The following values are all machine-learning estimates of the named functional's results, rather than calculations or measurements. Some random noise has been added.

The entry for the Hf_i defect paired with one B atom in an interstitial position at nearest-neighbour distance in silicon (remark: all defects neutral) records the surrogate HSE06 binding energy as about 1.96 eV.
As for a single Ga atom replacing Si adjacent to Au at an interstitial site in Si, the complex binding energy (sum of the two neutral formation energies minus that of the neutral pair) with surrogate HSE06 comes out at 0.6 eV.
[surrogate HSE06] The trap binding energy (last interstitial only, all species neutral, positive if trapped) for the S interstitial added to a vacant site bordered by three B in substitutional positions in Ge is 4.5 eV.
The binding energy (separated minus paired, all defects neutral) that surrogate HSE06 assigns to a defect pair in SiGe, ordered as zinc blende (the real alloy is random) with a single Fe atom replacing Si next to the Au_Si substitutional defect is 0.29 eV.
For the first-neighbour pair formed by one Sc atom in place of a host Ge atom and a single Cr atom replacing Ge in SiGe, the surrogate HSE06 neutral complex binding energy is 1.0 eV.
System: a vacant site bordered by one N and three Zn in substitutional positions in silicon; functional: surrogate HSE06; total binding energy (fully separated minus clustered, neutral charge states throughout): 7.0 eV.
The entry for the Te_Ge substitutional defect with In substituting for Ge as its nearest neighbour in germanium records the surrogate HSE06 defect-pair binding energy (all species neutral, positive for attraction) as 1.9 eV.
According to surrogate HSE06, the interstitial trapping energy (energy before capture minus energy after, neutral charge states throughout) for an interstitial Cr atom attached to a single P2V defect in silicon equals about 3.0 eV.
For the nearest-neighbour pair of the Sr_Ge substitutional defect and Ag substituting for Ge in SiGe (F-43m) (remark: all defects neutral), surrogate HSE06 gives the pair binding energy as 1.1 eV.
With the surrogate HSE06 functional, the pair stabilization energy (energy saved by combining two neutral defects into a neutral complex) for SiGe (F-43m) with the Ta_Si substitutional defect sitting right next to substitutional Pd on the Si site works out to 1.8 eV.
Here the neutral-interstitial binding energy for one Hf atom in an interstitial position attached to a dopant-vacancy complex of composition SeV in Si (Fd-3m) is given by surrogate HSE06 as 3.2 eV.
System: an interstitial Ta atom adjacent to N at an interstitial site in Si (Fd-3m); functional: surrogate HSE06; defect-pair binding energy (all species neutral, positive for attraction): 2.19 eV.
Turning to Si (Fd-3m) containing Cu at an interstitial site attached to a cluster of three In substituted next to a vacancy, the surrogate HSE06 attachment energy (one extra neutral interstitial joining a neutral cluster, positive if bound) amounts to 1.39 eV.
For a vacancy with one Bi and three Zn on neighbouring lattice sites in Si (Fd-3m), we find the surrogate HSE06 full dissociation energy (cost of separating the cluster into a vacancy and individual dopants, all neutral) to be about 7.7 eV.
Q: What is the surrogate HSE06 defect-defect binding energy for a defect pair in Ge with interstitial Nb next to the Co_Ge substitutional defect (remark: all defects neutral)? A: about 2.3 eV.
